Na2MnI2Br2 (Cmmm); ML-hybrid DFT (HSE06); predicted lowest direct bandgap 4.3 eV
AgScS2 (I41/amd); ML-hybrid DFT (HSE06); predicted lowest direct bandgap 2.0 eV
CuTiTeO6 (C2/c); ML-hybrid DFT (HSE06); predicted lowest direct bandgap 3.6 eV
IO2F3 (P-1); ML-r²SCAN+rVV10; predicted lowest direct bandgap 3.0 eV
Ra3Zn2O5 (P-1); ML-DFT (r2SCAN); predicted lowest direct bandgap 2.3 eV
C12H16WN2O6 (C2/c); ML-hybrid DFT (HSE06); predicted lowest direct bandgap 3.6 eV
Y2GeO4Se (Pbcm); ML-hybrid DFT (HSE06); predicted lowest direct bandgap 3.2 eV
Ca3Mg3Cr2O12 (P1); ML-hybrid DFT (HSE06); predicted lowest direct bandgap 2.1 eV